triclinic MgMnVP$_2$O$_8$F$_2$ in P$\bar{1}$, no. 2, temperature: 300 K by ML-r2SCAN+U => phononic thermal diffusivity 2.3 mm²/s